- RuSbO₄ (Pnna, No. 52): ML-r2SCAN meta-GGA elastic constant (C12) 124 GPa